Estimates, from a fitted model

Columns: ML-estimated electrical resistivity [microhm-centimetres]; ML-estimated volume per atom [Å³]; ML-estimated total thermal conductivity [W/(cm K)]; ML-estimated bulk modulus K [GPa]
Ho4In5, 76, 25.8, 0.11, 64
Cr2AgSe4, 280, 21.2, 0.022, 74
Ca3Pd4Sn13, 47.4, 23.5, 0.17, 69
Rb24Sn136 (Fd-3m), 107, 33.0, 0.079, 34.9
Ho0.3La0.7, 89, 35.1, 0.09, 31.0
V3Pt4, 76, 14.36, 0.13, 243
GaNi3Sb, 38.2, 13.97, 0.22, 139
EuCu2SiGe, 31.3, 17.16, 0.26, 86